- Ir$_4$La$_2$Ge$_3$As (Cmcm): ML-r2SCAN C$_{12}$ 114 GPa
- AlNiGe$_2$ (P-3m1): ML-r2SCAN C$_{12}$ 82 GPa
- CaMg2Ag2 (I4/mmm): ML-r2SCAN C$_{12}$ 43 GPa
- Rh$_3$La$_2$C$_2$ (P1): ML-r2SCAN C$_{12}$ 93 GPa
- Tb3Al13B2Mo3 (Pmmm): ML-r2SCAN C$_{12}$ 67 GPa
- Rh$_{15}$PtIn$_{12}$Pr$_2$ (P-6m2): ML-r2SCAN C$_{12}$ 112 GPa
- Sr2FeCu3O7 (P4/nmm): ML-r2SCAN C$_{12}$ 127 GPa
- Ti$_2$LiYN$_4$ (P2/m): ML-r2SCAN C$_{12}$ 104 GPa
- Sn$_2$O$_9$P$_2$ (Cmce): ML-r2SCAN C$_{12}$ 77 GPa
- BiNi$_2$Mn (P-3m1): ML-r2SCAN+rVV10 C$_{12}$ 72 GPa
- Sc4CoPd2Ga (R-3m): ML-r2SCAN C$_{12}$ 77 GPa
- Ca3Pd2 (Cmc21): ML-r2SCAN+rVV10 C$_{12}$ 30 GPa